# Machine-learning estimates

Calculations on Sc (0001) bonded to CaMoO4 (001) with ML-r²SCAN+rVV10 (remark: this method failed a lab check) yield an ideal work of separation of 3.26 J/m².

With ML-r²SCAN+rVV10, we obtain for Mo (110) bonded to CoSi (001) (remark: this method failed a lab check) an ideal work of separation of 4.52 J/m².